# Neural-network predictions for materials that may not exist (not calculations)

Crystal  Space group  System  Functional  Remark  Result
amorphous 81.1SnO2·13.7ZnO·5.3Ga2O3  -  -  ML-r2SCAN+rVV10  a learned potential made the glass  mass density 6.41 g/cm^3
face-centered cubic Pd  -  dilute Zn impurity  ML-DFT-r2SCAN  -  solution energy referenced to the solute's elemental chemical potential -1.49 eV
ErLaSO6  P312, trigonal  -  ML-r2SCAN+rVV10  4f levels left out  estimated band gap 4.00 eV
PbPd3O8  P4/nbm, tetragonal  (2 1 -1) slab  ML-DFT-r2SCAN  -  E_vac − E_VBM 6.81 eV